Estimated by a model fitted to DFT

P-3m1 SiTe2(01-11) on P6/mmm LaGa2(0001) was studied in ML-r²SCAN+rVV10, where its interfacial work of separation equals 2.26 J/m^2.
a ZrSi₂(001)/Fe(110) stack was studied in ML-r²SCAN+rVV10, where its interfacial work of separation equals 3.78 J/m^2.
Within ML-r²SCAN+rVV10, a TiTc(111)/Nd(0001) stack is found to have an interfacial work of separation of 3.52 J/m^2.
Within ML-r²SCAN+rVV10, a ZrC(100)/Rb₂O(111) stack (remark: this method failed a lab check: work of separation) is found to have an interfacial work of separation of 0.4 J/m^2.
Within ML-r²SCAN+rVV10, a Ru₄Si₃(001)/CaZnF₄(001) stack (remark: this method failed a lab check: work of separation) is found to have an interfacial work of separation of 0.71 J/m^2.
Pnma Sb2S3(101) on F-43m SiGe(110) was studied in ML-r²SCAN+rVV10, where its interfacial work of separation equals 1.08 J/m^2.
a Cr(100)/Ni₂Ge(001) stack was studied in ML-r²SCAN+rVV10, where its interfacial work of separation equals 4.07 J/m^2.
Within ML-r²SCAN+rVV10, a ZrRh₃(111)/Pt(100) stack is found to have an interfacial work of separation of 4.76 J/m^2.